Estimates for ideal, clean interfaces

| Crystal | Theory | Remark | Result |
|---|---|---|---|
| film of CsCl-type TmTl(100) on cubic LaPb$_3$(100) | ML-estimated r²SCAN+rVV10 | - | work of separation per unit area 2.02 J/m² |
| film of hexagonal ZrB$_2$(0001) on orthorhombic Cu$_3$Sn(100) | ML-estimated r²SCAN+rVV10 | - | work of separation per unit area 3.55 J/m² |
| film of orthorhombic ZrPtGe(100) on cubic SrHg(110) | ML-estimated r²SCAN+rVV10 | - | work of separation per unit area 1.94 J/m² |
| film of tetragonal Ta$_3$B$_2$(100) on tetragonal AgInSe$_2$(101) | ML-estimated r²SCAN+rVV10 | this method failed a lab check: work of separation | work of separation per unit area 2.52 J/m² |
| film of tetragonal TiH$_2$(101) on orthorhombic TlF(001) | ML-estimated r²SCAN+rVV10 | this method failed a lab check: work of separation | work of separation per unit area 0.77 J/m² |
| film of tetragonal Hf$_3$Ge(110) on α-Ta(110) | ML-estimated r²SCAN+rVV10 | - | work of separation per unit area 4.42 J/m² |
| P63/mmc Cr2AlC(0001) on R-3c GaF3(0001) | ML-estimated r²SCAN+rVV10 | this method failed a lab check: work of separation | work of separation per unit area 2.11 J/m² |
| film of orthorhombic YSi(111) on α2-Ti$_3$Al(10-10) | ML-estimated r²SCAN+rVV10 | - | work of separation per unit area 2.96 J/m² |
| film of bcc Na(111) on loellingite FeAs$_2$(001) | ML-estimated r²SCAN+rVV10 | this method failed a lab check: work of separation | work of separation per unit area 1.45 J/m² |
| film of trigonal HfTe$_2$(0001) on tetragonal Ti$_2$N(110) | ML-estimated r²SCAN+rVV10 | - | work of separation per unit area 1.86 J/m² |
| film of B2 TiTc(110) on tetragonal CdSnP$_2$(101) | ML-estimated r²SCAN+rVV10 | this method failed a lab check: work of separation | work of separation per unit area 2.7 J/m² |
| film of orthorhombic TiSi(110) on TiO$_2$(101) [I4$_1$/amd] | ML-estimated r²SCAN+rVV10 | this method failed a lab check: work of separation | work of separation per unit area 1.2 J/m² |
| I4/mmm WSi2(101) on P21212 As2SO6(001) | ML-estimated r²SCAN+rVV10 | this method failed a lab check: work of separation | work of separation per unit area 0.52 J/m² |
| film of hexagonal YCu$_5$(10-10) on trigonal GaPO$_4$(0001) | ML-estimated r²SCAN+rVV10 | this method failed a lab check: work of separation | work of separation per unit area 3 J/m² |
| film of cubic AcH$_2$(111) on trigonal SrMg$_2$Sb$_2$(0001) | ML-estimated r²SCAN+rVV10 | this method failed a lab check: work of separation | work of separation per unit area 0.89 J/m² |
| film of cubic HoTl(100) on scheelite-type CaZnF$_4$(001) | ML-estimated r²SCAN+rVV10 | this method failed a lab check: work of separation | work of separation per unit area 2.27 J/m² |
| film of 413 MAX phase AlTi$_4$N$_3$(0001) on orthorhombic InS(101) | ML-estimated r²SCAN+rVV10 | this method failed a lab check: work of separation | work of separation per unit area 3.41 J/m² |
| film of hcp Tl(10-10) on hexagonal Na$_3$Sb(0001) | ML-estimated r²SCAN+rVV10 | this method failed a lab check: work of separation | work of separation per unit area 0.52 J/m² |
| film of cubic SrF$_2$(110) on cubic AgCl(100) | ML-estimated r²SCAN+rVV10 | - | work of separation per unit area 0.62 J/m² |
| I4/mcm CoSn2(101) on P4/mmm BaNb4O6(001) | ML-estimated r²SCAN+rVV10 | - | work of separation per unit area 0.96 J/m² |
| Fm-3m Pb(100) on P63/mmc Nb4AlC3(0001) | ML-estimated r²SCAN+rVV10 | - | work of separation per unit area 2.41 J/m² |
| film of tetragonal TiSb$_2$(112) on cubic Mg$_2$Sn(111) | ML-estimated r²SCAN+rVV10 | this method failed a lab check: work of separation | work of separation per unit area 0.91 J/m² |
| P4/nmm HfSiS(001) on Fm-3m NaH(100) | ML-estimated r²SCAN+rVV10 | this method failed a lab check: work of separation | work of separation per unit area 0.33 J/m² |
| film of orthorhombic NbB(001) on trigonal Sc$_2$C(0001) | ML-estimated r²SCAN+rVV10 | - | work of separation per unit area 3 J/m² |
| film of fcc Cu(111) on cubic CsF(110) | ML-estimated r²SCAN+rVV10 | this method failed a lab check: work of separation | work of separation per unit area 0.43 J/m² |
| Rh(001) deposited on Sc$_2$Si$_2$O$_7$(110) | ML-estimated r²SCAN+rVV10 | this method failed a lab check: a work of adhesion's change between two substrates | interface separation energy 1.24 J/m² |
| R-3m LaCuO2(01-12) on Pmn21 Cu2HgSiS4(010) | ML-estimated r²SCAN+rVV10 | - | work of separation per unit area 0.71 J/m² |
| film of tetragonal MnIr(112) on orthorhombic Na$_2$PtO$_2$(001) | ML-estimated r²SCAN+rVV10 | this method failed a lab check: work of separation | work of separation per unit area 1.29 J/m² |
| film of tetragonal XeIF$_7$(001) on rhombohedral ZnSnF$_6$(01-12) | ML-estimated r²SCAN+rVV10 | - | work of separation per unit area 0.22 J/m² |
| film of fcc Au(111) on pyrite-type CuS$_2$(110) | ML-estimated r²SCAN+rVV10 | - | work of separation per unit area 0.88 J/m² |
| film of cubic Laves phase YPt$_2$(100) on orthorhombic ZnGeN$_2$(010) | ML-estimated r²SCAN+rVV10 | this method failed a lab check: work of separation | work of separation per unit area 2.73 J/m² |
| Pm-3n Nb3Te(111) on P63/mmc Ti(10-10) | ML-estimated r²SCAN+rVV10 | - | work of separation per unit area 4.19 J/m² |